Estimates, from a fitted model

Columns: ML-estimated band gap energy [electron-volts]; ML-estimated static dielectric constant
Rb₀.₇₅K₀.₂₅PSe₆: 2.19 9.6
O₂SeY₂: 3.69 13.0
Fe₀.₄Co₁.₆O₃: 1.26 14.0
BCr₂La₂N₇: 1.57 20.5
Br₃CsGd: 1.56 8.0
Na₄MgSi₂Se₅.₇Te₀.₃: 2.82 10.0
Ca₂CuO₆Os: 0.39 18.1
Cs₂Se₀.₁Te₀.₉I₆: 1.48 8.8
CuHfKTe₃: 0.52 26.8
Sb₂SiZn: 1.18 14.1
Li0.2Zn0.8Ge1.78Ga0.22N3: 3.20 9.9
KLaSe₄Si (P2₁): 2.92 11.2
B10Ba1.94O17Sr0.06: 6.17 6.7
Sm₀.₀₁Lu₀.₉₉VO₄: 3.78 10.6
As₂Ba₂Mg: 1.18 17.6
Br₆K₄Mn: 4.96 6.1
Ta3Al3Se13: 1.03 18.7
Ba₁.₇₅₂Pb₀.₀₆H₂.₆₁₈Br: 2.66 10.5
Ca₀.₉₆Cd₀.₀₄F₂: 10.49 7.1
AgCl₃₆Hf₃IS₆: 2.67 5.4
FeGa₂PbS₅: 1.69 16.5
Cl₉Cs₃Zr₂ (P6₃/mmc): 1.71 7.6
BaO₁₀P₂Ti₂: 3.32 19.8
BaK₂O₂: 3.79 16.5
InO6NbBa0.75Sr1.25: 3.60 27.4
La2Li2TeSe3: 2.15 16.4
InFeMgO4: 2.34 12.1
CrCo₀.₀₁Ni₀.₉₉O₄: 1.62 7.1
Sr₀.₀₃Eu₂.₉₇As₂S₈: 1.68 13.6
La₂Se₅Sn: 0.77 25.0
CsHf₁.₃₃W₀.₆₇O₆: 3.54 17.6
Cs₀.₉₈K₀.₀₂Cl: 8.12 6.9